Compound & Symmetry & System & Theory & Result \\
\hline
SrAl2Ti3O10 & Amm2 & (010) surface & ML-r2SCAN & ionization potential 6.26 eV \\
LiTc$_3$As$_2$ & C2/m & - & ML-r2SCAN & ΔE$_f$ -0.28 eV atom⁻¹ \\